Approximate values from a learned model (not calculations).

Task: estimate the ML-r²SCAN result for the MgMo₃S₄ (010) surface in P1̄, triclinic (from the bulk band edges).
Answer: ionization potential (IP) 4.89 eV

Q: What does ML-r²SCAN give for Ca₃MgC in Pm3̄m, cubic?
A: The bulk elastic modulus is 36.5 GPa.

Q: What does ML-r²SCAN give for C₂O₂Cl₄ in P2₁/c, monoclinic?
A: The ion-clamped dielectric constant (r²SCAN) is 2.49.

Q: What does ML-r²SCAN+rVV10 give for amorphous 51.8ZnO·30.6MgO·12.4In₂O₃·5.3Ga₂O₃ (remark: a learned potential made the glass)?
A: The formation energy is -1.95 eV per atom.

Task: estimate the ML-r²SCAN result for the Hg₂GeO₄ (110) surface in Fd3̄m, cubic.
Answer: ionization potential (IP) 6.49 eV

Q: What does ML-HSE06 give for MgMnHfS₄ in Imma, orthorhombic?
A: The estimated bandgap energy is 1.29 eV.

Task: estimate the ML-HSE06 + spin-orbit coupling result for a ZnₓCd₁₋ₓSe (x = 0.3125)/AlₓGa₁₋ₓSb (x = 0.5) heterostructure, coherently strained to (001)-oriented GaSb (remark: this method failed a lab check).
Answer: CBM of Al₀.₅Ga₀.₅Sb relative to Zn₀.₃₁₂₅Cd₀.₆₈₇₅Se 1.00 eV

Task: estimate the ML-r²SCAN, quasi-harmonic to first order result for LaZn₂Si₂ in R3̄, rhombohedral.
Answer: mean linear thermal expansion coefficient at 300 K from r2SCAN 13.3 ×10⁻⁶ K⁻¹